{"formula": "Sc2Sb/InGaAs2(110) Schottky contact", "xc": "ML-r²SCAN", "γ_int [J m-2]": -0.75}